Values estimated by a neural network for real and hypothetical materials (not calculations):

Formula  Method  Remark  ρ [g cm⁻³]
a-Se60As22Sb18  ML-r²SCAN+rVV10  a learned potential made the glass  4.8
a-Al0.69La0.31OxNy (N/(N+O) = 0.17)  ML-r²SCAN+rVV10  a learned potential made the glass  4.4
amorphous Te75Sr13Ni12 oxide  ML-r²SCAN+rVV10  a learned potential made the glass  5.4
amorphous Ga21Te66Se13  ML-r²SCAN+rVV10  a learned potential made the glass  5.4
amorphous ZrO2-doped Ta2O5 (16.5 mol% ZrO2)  ML-r²SCAN+rVV10  a learned potential made the glass  7.4
a-SrO-WO3-Al2O3 (29.4 mol% WO3 and 13 mol% Al2O3, balance SrO)  ML-r²SCAN+rVV10  a learned potential made the glass  4.9
a-ZrOxNy (N/(N+O) = 0.05)  ML-r²SCAN+rVV10  a learned potential made the glass  5.5
a-Se60Ge37Te3  ML-r²SCAN+rVV10  a learned potential made the glass  4.3